According to ML-DFT-r2SCAN, LaMg2Au2Sn2 (R-3m) has a plasma frequency of 4.01 eV. According to ML-DFT-r2SCAN, Mg2Al2Zn5AgPd18 (I4/mmm) has a predicted band gap of 0.00 eV. At the ML-DFT-HSE06 level, Be2Pt3S5 (P-3m1) shows an electronic permittivity of 8.3. According to ML-HSE06 + SOC, Ge/In0.375Ga0.625P on GaAs(001) (remark: this method failed a lab check) has an electron barrier from the first layer into the second of 0.25 eV. According to ML-DFT-r2SCAN, a-W73Al8B19 (at.%) (remark: a learned potential made the glass) has a formation energy of 0.19 eV/atom. According to ML-r²SCAN+rVV10, Ag2AsSeS4 (P1) has a plasma frequency of 1.82 eV. At the ML-r²SCAN+rVV10 level, the NaTm3Se4 (01-18) surface (R-3m) shows a work function of 2.74 eV. At the ML model of the study of a defect (r²SCAN, against HSE06's band edges) level, interstitial H in Gd2Cu(SeO3)4 (P21/c) (remark: further charges may be stable) shows a defect's formation energy in mid-gap, under the growth that favours it of 0.80 eV. At the ML-HSE06 + SOC level, a SiGe (Ge content 90.625%)/AlGaAs (Al content 87.5%) heterostructure grown on InAs(110) (remark: this method failed a lab check) shows an electron barrier from the first layer into the second of 0.77 eV. At the ML-r²SCAN+rVV10 with HSE06 band edges level, MoSSe monolayer (S side down) contacted by As (0001) (remark: this method failed a lab check) shows an electron barrier of 0.17 eV. According to ML-DFT-r2SCAN, ZnTa2O6 (zinc tantalate) (P321) has a mean lattice thermal conductivity with one isotope of each element at 300 K by the Boltzmann equation in r2SCAN of 4.9 W/(m K). According to an ML model of the study of a defect (r²SCAN, against HSE06's band edges, with one trapped carrier's self-interaction removed), Mg_Sc in Sc11Nb3O24 (P-1) (remark: further charges may be stable) has a defect's formation energy in mid-gap, under the growth that favours it of 0.20 eV. At the ML model of the study of adsorption in HSE06 (starting from r²SCAN+rVV10's structures) level, the Cu12Al6TaTe12 (100) surface (P2_1/m) shows an adsorption energy of C by HSE06 of 3.79 eV. According to ML-DFT-r2SCAN, the AgAl4W3Re4S27 (110) surface (P2_1) has a work function of 5.73 eV. At the ML-DFT-r2SCAN level, UNb2SbPd6Se4S9 (P3) shows a predicted band gap of 0.06 eV. According to ML-r²SCAN+rVV10, Ac2TeSe2 (I-42d) (at 300 K) has an isotopically pure lattice thermal conductivity of 1.73 W/(m K).